Rough figures, taken from calculations and perturbed at random.

[approximate r2SCAN] The solute energy within In0.25Ga0.75N referenced to that within GaN for the P-on-N substitutional defect at the interface of In0.25Ga0.75N on (0001)-oriented GaN (at a coverage of 2.85 × 10¹⁴ atoms cm⁻²) is about -0.29 eV.
Within the approximate r2SCAN approximation, the site energy inside Si0.75Ge0.25 with respect to that inside Si for Si0.75Ge0.25 on (001) Si with Te substitution for either Ge or Si at the interface (at a coverage of 1.69 × 10¹⁴ atoms cm⁻²) (remark: the alloy is an ordered stand-in) takes the value about -0.06 eV.
This section concerns Li in an interfacial interstitial site of the Si0.5Ge0.5/Ge(001) heterostructure (at a coverage of 1.55 × 10¹⁴ atoms cm⁻²) (remark: the alloy is an ordered stand-in), whose site energy inside Si0.5Ge0.5 with respect to that inside Ge in approximate HSE06 is about -0.24 eV.
The approximate r2SCAN number for the solute energy within In0.5Al0.5P referenced to that within In0.5Ga0.5P of the Bi-on-P substitutional defect at the interface of In0.5Al0.5P on (001)-oriented In0.5Ga0.5P (at a coverage of 1.55 × 10¹⁴ atoms cm⁻²) is 0.1 eV.
Using approximate HSE06, we find that the solute energy within In0.5Al0.5As referenced to that within In0.5Ga0.5As for Sn substituting for Al, Ga or In at the In0.5Al0.5As/In0.5Ga0.5As(001) interface (at a coverage of 1.44 × 10¹⁴ atoms cm⁻²) is 0.20 eV.
Our approximate HSE06 estimate of the solute energy within In0.5Al0.5As referenced to that within InP for boron sitting on aluminum or indium sites where the In0.5Al0.5As layer meets the underlying InP(001) (at a coverage of 1.43 × 10¹⁴ atoms cm⁻²) is 0.01 eV.
Checked the approximate r2SCAN solute energy within AlN referenced to that within GaN for Cl as an interstitial at the interface of AlN on GaN(0001) (2.85×10¹⁴ per cm²) and got 0.1 eV.
The site energy inside Si0.75Ge0.25 with respect to that inside Si for Se in place of Ge or Si at the interface of Si0.75Ge0.25 on Si(001) (1.69×10¹⁴ per cm²) (remark: the alloy is an ordered stand-in), according to approximate HSE06, is 0.01 eV.
Here the solute energy within In0.5Ga0.5As referenced to that within InP for In0.5Ga0.5As on InP(001) with H incorporated interstitially at the interface (at a coverage of 1.43 × 10¹⁴ atoms cm⁻²) is given by approximate r2SCAN as -0.05 eV.
As for O as an interstitial at the interface of Si0.5Ge0.5 on Si(111) (1.95×10¹⁴ per cm²) (remark: the alloy is an ordered stand-in), the site energy inside Si0.5Ge0.5 with respect to that inside Si with approximate HSE06 comes out at about -0.21 eV.
What does approximate r2SCAN give for the solute energy within In0.25Ga0.75N referenced to that within GaN of tin sitting on gallium or indium sites where the In0.25Ga0.75N layer meets the underlying GaN(0001) (at a coverage of 2.85 × 10¹⁴ atoms cm⁻²)? about -0.21 eV.
